Estimates, from a fitted model

Columns: ML-estimated band gap E_g [electronvolts]; ML-estimated formation enthalpy [eV/atom]; ML-estimated thermal conductivity λ [W/mK]; ML-estimated Young's modulus [GPa]
Pnma SrAgBS3 | 2.81 -1.07 0.8 49.8
La8Bi2S15 | 1.66 -2.01 0.8 84
Tm2Si0.2Ge0.8O5 | 5.65 -3.36 2.7 159
Cu2ZnSn0.44Ge0.56Se4 | 1.16 -0.46 2.5 70
C0.096Ge0.2646Si0.6174Sn0.022 | 0.91 0.03 16 160
Cs2SBr6 | 2.19 -1.01 0.56 17.8
GeS0.88Se0.12 | 1.52 -0.34 1.4 52
BaRbS3Au | 2.15 -1.23 0.76 30.2
SrNd4Ti4O15 | 3.71 -3.59 1.6 227
EuGe2N2O2 | 2.27 -1.49 5.7 129
KV2Cl3O13 | 2.83 -0.84 1.4 30.9
LiSb(AsS4)2 | 2.08 -0.31 1.5 27.4
ordered K0.5Li1.5S (C2/m) | 4.21 -1.50 4.6 55
Cs3Ta2InSe11 | 1.64 -0.91 0.50 22.4
Sr6Gd2Ti4O17 | 3.68 -3.49 2.3 205
Rb2HoCu3Te4 | 1.26 -0.86 0.8 41.8